# Properties predicted by machine learning for real and hypothetical materials (not calculations)

With ML-DFT-r2SCAN, we obtain for ScAs5Al4 in P4/mmm a plasma frequency of 3.0 eV. With ML-DFT-r2SCAN, we obtain for amorphous zinc hafnium oxide (Zn0.89Hf0.11O1.11) (remark: a learned potential made the glass) a static dielectric constant of 14. Calculations on InNaO2(1 0 0) in I4_1/amd with ML-DFT-r2SCAN yield an ionization potential of 5.1 eV. Calculations on the (100) surface of Ti5Ga2Pb in I4/mmm with ML-DFT-r2SCAN yield a surface energy of 1.6 J/m². With ML-r2SCAN+rVV10, we obtain for the (0001) surface of AlGeSe3 in R-3 an ionization potential of 6.2 eV. Calculations on C18H17ClO2S in P-1 with ML-r2SCAN+rVV10 yield a predicted band gap of 3.2 eV. With ML-r2SCAN with HSE06 band edges, we obtain for a P dopant on a Te site (PTe) in O13S2Sc2Te2 in P-1 (at the chemical potential limit most favorable to the defect) (remark: further charges may be stable) a formation energy with Fermi level in mid gap of 2.0 eV. Calculations on Ga6In7N16Sc3(1 0 0) in Fd-3m (from the bulk band edges) with ML-DFT-r2SCAN yield an ionization potential of 4.8 eV. Calculations on F6HgMo in R-3 with ML-r2SCAN+U and HSE06 yield an electronic permittivity of 2.5. With ML-r2SCAN+rVV10 with HSE06 band edges, we obtain for a Na dopant on a Ba site (NaBa) in BaBi2Mg2 in P-3m1 (at the chemical potential limit most favorable to the defect) (remark: further charges may be stable) a formation energy with Fermi level in mid gap of 0.0 eV. With ML-HSE06+SOC, we obtain for In0.5625Al0.1875Ga0.25As/In0.9375Ga0.0625As0.1875P0.8125 on In0.375Al0.625As(001) (remark: this method failed a lab check) an electron barrier from the first layer into the second of 0.0 eV. Calculations on tetragonal BaTe3(101)/GeO2(01-11) (P3_221), lattice match 3 with ML-r2SCAN+rVV10 (remark: this method failed a lab check) yield a work of separation of 1.0 J/m². Calculations on a-Ge2AsS7 with ML-r2SCAN+D3 (remark: a learned potential made the glass) yield a formation energy of -0.2 eV/atom. With ML-r2SCAN+rVV10, we obtain for an isolated Zn impurity in As in R-3m a heat of solution from its element of 0.4 eV. Calculations on Bi2Mg2NaRb in P4mm with ML-r2SCAN+rVV10 yield a mean electron mass of 0.09 electron masses. Calculations on a S-on-Ge antisite (SGe) in Ge2STe in R3m (at the chemical potential limit most favorable to the defect) with ML-r2SCAN+rVV10 with HSE06 band edges (remark: further charges may be stable) yield a formation energy with Fermi level in mid gap of 0.5 eV.